Learned estimates of DFT results (not calculations):

Within ML-r2SCAN+rVV10 with HSE06 band edges, the cubic ThO$_{2}$ (111)/cubic Rb$_{2}$O (111) heterojunction, coincidence cell 2 is found to have a VBO (ThO$_{2}$ − Rb$_{2}$O) of -4.23 eV.

Within ML-r2SCAN+rVV10 with HSE06 band edges, the trigonal CaMg$_{2}$Bi$_{2}$ (10$\bar{1}$1)/Sr$_{2}$GeS$_{4}$ (100) (Ama2) heterojunction, coincidence cell 2 is found to have a VBO (CaMg$_{2}$Bi$_{2}$ − Sr$_{2}$GeS$_{4}$) of 3.15 eV.